Surrogate-model predictions

- tetragonal BaCu₂O₂(001) with a cubic SrTiO₃(100) overlayer: ML-estimated r²SCAN+rVV10 work of separation 2.6 J/m²
- cubic Cs₂TeBr₆(111) with an α-Ga(100) overlayer: ML-estimated r²SCAN+rVV10 (remark: this method failed a lab check: work of separation) work of separation 0.3 J/m²
- tetragonal TaO₂(100) with a B2 SmRh(100) overlayer: ML-estimated r²SCAN+rVV10 work of separation 2.3 J/m²
- orthorhombic NiSi(001) with a face-centered cubic Au(111) overlayer: ML-estimated r²SCAN+rVV10 work of separation 2.6 J/m²
- rhombohedral Ti₅Al₂C₃(0001) with a monoclinic Nb₂Se(100) overlayer: ML-estimated r²SCAN+rVV10 work of separation 3.1 J/m²
- Fm-3m Al(100) on Im-3m V(110): ML-estimated r²SCAN+rVV10 work of separation 4 J/m²
- orthorhombic Zn₂SnO₄(001) [spinel (100)] with an orthorhombic TiGe₂(010) overlayer: ML-estimated r²SCAN+rVV10 (remark: this method failed a lab check: work of separation) work of separation 1.6 J/m²
- cubic LaS(100) with a tetragonal Zr₃Te(100) overlayer: ML-estimated r²SCAN+rVV10 work of separation 1.8 J/m²